Estimates from a network trained on simulations for real and hypothetical materials (not first-principles results).

* Cr2CoIr9 (P4/mmm): ML-r2SCAN interband imaginary permittivity ε″ at 2 eV 39.8
* Co4Ga (I4/m, No. 87): ML-r2SCAN interband imaginary permittivity ε″ at 2 eV 16.0
* Al4Cu15 (I-43d, No. 220): ML-r2SCAN interband imaginary permittivity ε″ at 2 eV 9.8
* Bi2Hg3Sb9Sc7 (Immm, No. 71): ML-r2SCAN interband imaginary permittivity ε″ at 2 eV 24.0
* HfSb2Zn (P4mm, No. 99): ML-r2SCAN interband imaginary permittivity ε″ at 2 eV 20.6
* In3IrSc3Ti2 (P-62m, No. 189): ML-r2SCAN interband imaginary permittivity ε″ at 2 eV 18.2
* Ca4CuMg3NiRh (P3m1, No. 156): ML-r2SCAN interband imaginary permittivity ε″ at 2 eV 10.6
* Bi5Dy3O (I4/mcm, No. 140): ML-r2SCAN interband imaginary permittivity ε″ at 2 eV 19.9
* AgAu6Ba2Ga (R-3m, No. 166): ML-r2SCAN interband imaginary permittivity ε″ at 2 eV 14.2
* AlB4Ti3 (P6_3/m, No. 176): ML-r2SCAN interband imaginary permittivity ε″ at 2 eV 19.6
* La2MgIn2 (C2/m): ML-r2SCAN interband imaginary permittivity ε″ at 2 eV 19.3
* Hf5InS8 (C2/m, No. 12): ML-r2SCAN interband imaginary permittivity ε″ at 2 eV 4.18
* Ca2GaZn2 (Immm, No. 71): ML-r2SCAN interband imaginary permittivity ε″ at 2 eV 15.7
* CoPRu (Pnma, No. 62): ML-r2SCAN interband imaginary permittivity ε″ at 2 eV 25.6
* AlCuNiY (F-43m, No. 216): ML-r2SCAN interband imaginary permittivity ε″ at 2 eV 12.2
* La3Cu4Ge4 (Immm): ML-r2SCAN interband imaginary permittivity ε″ at 2 eV 16.9
* O6Sb3Sr (R-3, No. 148): ML-r2SCAN interband imaginary permittivity ε″ at 2 eV 0.643
* Ca3Rh12Sn (P4/mmm, No. 123): ML-r2SCAN interband imaginary permittivity ε″ at 2 eV 23.0
* InRh6Sc2SnY2 (P2/c, No. 13): ML-r2SCAN interband imaginary permittivity ε″ at 2 eV 14.0
* Au6MgSiSr2 (R-3m, No. 166): ML-r2SCAN interband imaginary permittivity ε″ at 2 eV 12.0
* Cu2In4IrSr (R-3m, No. 166): ML-r2SCAN interband imaginary permittivity ε″ at 2 eV 13.9
* Fe6LaPd3Pt3 (P-62m, No. 189): ML-r2SCAN interband imaginary permittivity ε″ at 2 eV 21.9
* Ag5Ca6Cu (Cmmm, No. 65): ML-r2SCAN interband imaginary permittivity ε″ at 2 eV 8.2
* Ni6PdRuSr8 (Immm, No. 71): ML-r2SCAN interband imaginary permittivity ε″ at 2 eV 13.3